Estimates, from a fitted model

# ML-estimated band gap [eV]; ML-estimated high-frequency dielectric constant; ML-estimated static dielectric constant; ML-estimated maximum zone-centre phonon frequency [cm⁻¹]
NbBi4IO8 2.36, 6.4, 58, 756
Y3CuSnSe7 1.62, 7.4, 15.5, 261
Cu2Zn0.34Cd0.66SnS4 1.38, 7.4, 10.9, 356
CsTaW0.95Mo0.05O6 3.47, 4.15, 37.4, 1050
Mn0.85Ba0.15Al2Te4 (I-42m) 2.04, 7.0, 10.8, 344
Na2CdGe1.88Si0.12Se6 (Cc) 2.32, 5.4, 9.6, 373
Ca1.88Sr0.12FeGe2O7 (P-42_1m) 3.00, 3.09, 11.8, 842
InCu3O3 1.71, 6.3, 10.4, 640